# Surrogate-model predictions

[ML-r2SCAN+rVV10] Ni3Sn7AsSe9 [C2]: predicted energy gap = 0.0 eV